Calculated results with some random noise added

Compound & Symmetry & Case & Method & Remark & Result \\
\hline
hexagonal gallium(III) nitride & - & Ge at the Ga position neighboring O at the N position & approximate HSE06 & - & transition level (+2/0) above E_v 2.94 eV \\
orthorhombic HfO2 (hafnium dioxide) & Pca21, orthorhombic & C at the O position neighboring Si at the Hf position & approximate HSE06 & some electrons of C_O–Si_Hf(-4) may be the host's own & transition level (−2/−4) above E_v 5.37 eV \\